Compound; Symmetry; System; Method; Remark; Result
ClMgO2Sb; P2_1/m, No. 11; -; ML-r2SCAN+rVV10; -; incompressibility 51.0 GPa
NaAuHfO3; P21/m; Hf and Na on each other's sites, charge: 0; ML-r²SCAN; -; E_f (close antisite pair) 3.25 eV
Bi2V2Pt3O12; I41/acd; -; ML-r2SCAN+U+rVV10; -; estimated band gap Eg 0.69 eV
(0001) AgInS2 surface; R-3m, No. 166; -; ML-r²SCAN; -; workfunction 4.57 eV
platinum (001)/M′-fergusonite-type yttrium tantalate (010); -; -; ML-r2SCAN+rVV10 with HSE06 band edges; -; n-SBH 1.87 eV
interface of HgZnS (Hg content 50%) with CdMgS (Cd content 68.75%), pseudomorphic on GaAs(001); -; -; ML-HSE06 + SOC; this method failed a lab check; barrier height for holes going from Hg0.5Zn0.5S to Cd0.6875Mg0.3125S 0.52 eV
(10-1) Co3Si2U surface; C2/m, No. 12; -; ML-r²SCAN; -; γ_surf 2.10 J m⁻²
NiGa15Sb12N4; R3m; -; ML-HSE; -; estimated band gap Eg 0.00 eV